According to ML-DFT-r2SCAN, Mg3PdNi12 (P4/mmm) has a unscreened plasma energy of free electrons of 4.61 eV.
According to ML-r2SCAN+U, Ba5Y5O14 (R-3m) has a transverse sound speed of 3.00 km/s.
At the ML-r2SCAN with HSE06 band edges level, antisite thallium on the lead sublattice in LiTlPbW3O9 (P2) (at the defect's most favorable μ limit) (remark: further charges may be stable) shows a formation energy with Fermi level at valence band top (charge +2) of -0.32 eV.
At the ML-DFT-r2SCAN level, La3Co2Sn3 (C2/m) shows a reflectance (450 nm) of 48.3 %.
At the ML-DFT-r2SCAN level, ThZn3CoCuRuO9 (Pnma) shows a net magnetic moment of 0.001 μB/atom.
At the ML-r2SCAN with HSE06 band edges level, antisite calcium on the silver sublattice in CaAgP3O9 (P2_12_12_1) (at the defect's most favorable μ limit) (remark: further charges may be stable) shows a formation energy with Fermi level at valence band top (charge +1) of -1.00 eV.
At the ML-DFT-r2SCAN level, MnBeSe2 (Pna21) (at 300 K) shows a lattice thermal conductivity (c) of 14.7 W/(m K).
According to ML-DFT-r2SCAN, a neutral Ir vacancy in MgRu2Ir3 (Pmn21) (Ir-rich) has a change of net moment of 0.00 μB.